Task: estimate the ML-r2SCAN+U and PBEsol+U result for monoclinic CoMgSr₃O₆ in Pm, #6.
Answer: high-frequency relative permittivity 5.62

Task: estimate the ML-HSE06 hybrid DFT result for monoclinic VCl₂F₂ in P2/c, #13.
Answer: high-frequency relative permittivity 3.38

Task: estimate the ML-HSE06 hybrid DFT result for hexagonal HfCS₃O₇ in P6̄m2, #187.
Answer: high-frequency relative permittivity 2.92

Q: What does ML-r2SCAN meta-GGA give for orthorhombic Ag₈In₄S₉ in Pnma, #62?
A: The high-frequency dielectric constant ε_∞ (r2SCAN) is 8.8.